{"compound": "Be0.6Ga0.4O1.2 in contact with GaN", "method": "ML-r2SCAN with hybrid band edges", "remark": "a learned potential made the glass; this method failed a lab check", "electron barrier height [eV]": 1.56}
{"compound": "monoclinic ThLi3KO4", "space_group": "P21/m", "system": "(10-2) facet", "method": "ML-r2SCAN+rVV10", "surface formation energy [J m-2]": 0.72}
{"compound": "Ca3HfMo2N6", "space_group": "C2/m", "method": "ML-r²SCAN", "predicted Eg [eV]": 0.00}
{"compound": "orthorhombic ZrSe2O8", "space_group": "Pmn21", "method": "ML-HSE06", "ε∞": 2.90}
{"compound": "glassy Si-Ba-B-Y-O-N (cation ratio Si:Ba:B:Y = 76:12:6:6, N/(N+O) = 0.44)", "method": "ML-r²SCAN", "remark": "a learned potential made the glass", "static relative permittivity": 8.1}
{"compound": "AlGaAs2 (001) [zincblende (100)]/RbCl (100)", "method": "ML-r2SCAN+rVV10 with HSE06 band edges", "valence band step from RbCl to AlGaAs2 [eV]": 3.28}
{"compound": "tetragonal Ga2MgGeN4", "space_group": "I-42m", "system": "C incorporated on the N sublattice", "method": "ML-HSE06", "remark": "further charges may be stable", "(0/1-) acceptor level above the valence band [eV]": 1.72}
{"compound": "trigonal BiYbBr6", "space_group": "P31c", "system": "(0001) facet", "method": "an ML model of the study of adsorption in HSE06+D4 (starting from r2SCAN+rVV10's structures)", "energy of adsorption of CO from the D4-corrected HSE06 hybrid functional [eV]": -0.21}